{"formula": "BaSm2PtO5", "sg": "P4/mbm", "case": "Mg on Sm's site", "xc": "ML-HSE06", "remark": "further charges may be stable; 4f levels left out", "transition level above valence band (0/-1) [eV]": 0.41}